formula  symmetry  case  method  remark  result
InCuZrHf  P1, No. 1  -  ML-r²SCAN  -  electron-phonon resistivity at 300 K 61 μΩ-cm
GaAg2Sc  F-43m, No. 216  -  ML-r²SCAN  -  E_f -0.28 eV atom⁻¹
rhombohedral CuAlO2(01-12) with a cubic GaSb(110) overlayer  -  -  ML-r2SCAN+rVV10 with HSE06 band edges  -  barrier height for holes going from GaSb to CuAlO2 1.68 eV
crystalline Ti3WC4/ZrO2, with 4.5 O/nm² at the interface  -  -  ML-r²SCAN  a learned potential made the glass; this method failed a lab check  EWF 3.74 eV
Sr0.5Pb0.5Zr0.75Hf0.25O3/BaTiO3 interface, (001) orientation, at the in-plane lattice constant of SrTiO3  -  -  an ML model of a dielectric-dependent hybrid + SOC  this method failed a lab check  barrier height for electrons going from Sr0.5Pb0.5Zr0.75Hf0.25O3 to BaTiO3 -1.39 eV
AlLa3O  Cmcm, No. 63  -  ML-r²SCAN  -  plasma frequency ωp 2.95 eV
Ga5In3As8  P-4  -  ML-HSEsol  without LO-TO splitting  maximum zone-center phonon frequency (no LO-TO splitting) 266 1/cm
a-Si22.4Y13.5Al2.7O45.4N15.9  -  -  an ML model of a learned potential  -  dens. 3.65 g cm⁻³
amorphous Si69Ca23Y8 oxide  -  -  ML-r²SCAN  a learned potential made the glass  static dielectric constant ε0 6.92
BiIn2Cr4Sc3O12  P1, No. 1  -  ML-r²SCAN  -  static k value 22.6
Ag(111)/Si2N2O(010) interface  -  -  ML-r2SCAN+rVV10 with HSE06 band edges  -  electron injection barrier 4.32 eV
NbRe/HfO2  -  -  ML-r²SCAN  a learned potential made the glass  ideal work of separation with unrelaxed surfaces 3.08 J/m^2
amorphous Nb62Ge22Cu16 oxide  -  -  ML-r2SCAN with HSE06's shift  a learned potential made the glass; this method failed a lab check  estimated band gap energy by the Tauc method 4.11 eV
rhombohedral Ga2O3(0001) with a tetragonal HgCdTe2(100) [zincblende (110)] overlayer  -  -  ML-r2SCAN+rVV10 with HSE06 band edges  -  barrier height for holes going from HgCdTe2 to Ga2O3 2.48 eV
InP/In0.3125Al0.3125Ga0.375As interface, (110) orientation, at the in-plane lattice constant of GaP  -  -  ML-HSE06 + SOC  this method failed a lab check  barrier height for holes going from InP to In0.3125Al0.3125Ga0.375As -0.24 eV
WRh2Ir2Cr2V10Nb3  Pmmm, No. 47  -  ML-r²SCAN  -  E_f -0.31 eV atom⁻¹
lanthanum dialuminide  Cmcm, No. 63  (001)-oriented surface  ML-r²SCAN  -  specific surface energy 1.07 J/m^2
ZnO/Ga0.875In0.125N interface, (0001) orientation, at the in-plane lattice constant of ZnO  -  -  ML-HSE06 + SOC  this method failed a lab check  barrier height for electrons going from ZnO to In0.125Ga0.875N -0.03 eV
amorphous silicon-arsenic-antimony-selenium (22 at.% Si, 4 at.% As, 9 at.% Sb and 65 at.% Se)  -  -  ML-r2SCAN with HSE06's shift  a learned potential made the glass; this method failed a lab check  estimated band gap energy by the Tauc method 2.04 eV
Mn2Si  P4/nmm, No. 129  -  ML-r²SCAN  -  electron-phonon resistivity at 300 K 56 μΩ-cm
amorphous germanium-selenium-sulfur (14 at.% Ge, 13 at.% Se and 73 at.% S)  -  -  ML-r2SCAN+rVV10  a learned potential made the glass  formation energy per atom -0.05 eV atom⁻¹
HoYN6O18  P2_1/c, No. 14  -  ML-r2SCAN+rVV10  -  incompressibility 30.7 GPa
rhombohedral Al2O3(01-12) with a cubic La2Sn2O7(100) overlayer  -  -  ML-r2SCAN+rVV10 with HSE06 band edges  -  barrier height for holes going from La2Sn2O7 to Al2O3 0.28 eV
Ti23S25  Pm, No. 6  (20-1)-oriented surface  ML-r²SCAN  -  WF 3.95 eV